Predictions of a model fitted to DFT for materials that may not exist

[ML-DFT (r2SCAN)] amorphous Fe82Bi18 (remark: a learned potential made the glass; the modulus is about 15% above a fully relaxed glass's): modulus of elasticity = 87 GPa